ML-DFT (r2SCAN) gives Cs4TeI2 in I4/mmm an ε_elec from r2SCAN of 3.04. ML-DFT (r2SCAN) gives MgCu2GeTe2S2 in C2, monoclinic an electronic dielectric constant of 9.7. ML-DFT (r2SCAN) predicts that TeO3 in C2/c, monoclinic has an ε_elec from r2SCAN of 4.02. ML-hybrid DFT (HSE06) predicts that Fe2MnTeO8 in Cmmm, orthorhombic has an electronic dielectric constant of 5.80. ML-hybrid DFT (HSE06) predicts that BaY2PtO5 in P4/mbm has an electronic dielectric constant of 4.72. ML-HSEsol predicts that Hg2Cd2Ba3SbP9 in P3, trigonal has an electronic dielectric constant of 10.0. ML-r2SCAN+U and HSE06 predicts that CaTa2O10P2 in Fdd2, orthorhombic has an electronic dielectric constant of 3.72. ML-hybrid DFT (HSE06) gives CsHS2O7 in P-1, triclinic an electronic dielectric constant of 2.22.